Neither calculated nor measured, every value below is a machine-learned model's estimate of what the named method would find. Some random noise has been added.

The entry for the Mn_i defect where LaSi2 meets SiGe(001) (remark: an idealized interface) records the ML-predicted r2SCAN bulk-to-interface transfer energy (dopant energy at the best interface site minus that in the semiconductor) as -1.75 eV.
For the Ta interstitial at the interface that SiGe(001) forms with amorphous Ti0.6Zn0.4O1.6 (remark: an idealized interface; a learned potential made the glass), the ML-predicted r2SCAN interface segregation energy is -2.2 eV.
The interface segregation energy (referenced to the dopant inside the semiconductor, negative if the best interface site attracts it) for the Sb/Ge(001) interface with substitutional Bi on the Ge site (remark: an idealized interface), according to ML-predicted r2SCAN, is -1.40 eV.
For reference, the ML-predicted r2SCAN dopant segregation energy (positive if the dopant prefers the semiconductor interior to every interface site) for substitutional Zn on the Si site at the interface between Mn5Ge3 and SiGe(110) (remark: an idealized interface) is -0.8 eV.
With exchange and correlation described by ML-predicted r2SCAN, the minimum segregation energy (interface minus semiconductor interior, at the most favourable site) for substitutional As in the interfacial region of IrSi/Si(110) (remark: an idealized interface) is -0.5 eV.
The interfacial segregation energy (energy at the preferred interface site, taking the semiconductor interior as zero) that ML-predicted r2SCAN assigns to the amorphous Nb2O5/Si(001) heterointerface hosting an extra Mn atom between lattice sites (remark: an idealized interface; a learned potential made the glass) is about -0.3 eV.
Our ML-predicted r2SCAN estimate of the best-site segregation energy (interface minus semiconductor interior) for the Cu_i defect at the buried interface of Os (hcp)-covered Si(001) (remark: an idealized interface) is -1.9 eV.
Within ML-predicted r2SCAN, the interface segregation energy (referenced to the dopant inside the semiconductor, negative if the best interface site attracts it) for Na at an interstitial site at the boundary between Si(111) and a film of BaGe (remark: an idealized interface) comes to -1.10 eV.
Entry for one Sn atom in place of a host Si atom in the interfacial region of amorphous AlO1.29N0.14/Si(001) (remark: an idealized interface; a learned potential made the glass): ML-predicted r2SCAN minimum segregation energy (interface minus semiconductor interior, at the most favourable site) = -0.2 eV.
